Estimates for ideal, clean interfaces

crystal  method  remark  W_sep [J m⁻²]
Pnma Ir2Si(010)/P63/mmc AlTi4N3(0001)  surrogate r2SCAN+rVV10  -  6
P63/mmc Nb2GaC(10-10)/F-43m ZnS(110)  surrogate r2SCAN+rVV10  this method failed a lab check: work of separation  0.8
I4/mmm BaO2(001)/P4/nmm BaHfN2(001)  surrogate r2SCAN+rVV10  -  0.8
I4/mcm Ta2Ni(101) on Pnma ZrPtGe(100)  surrogate r2SCAN+rVV10  -  4.1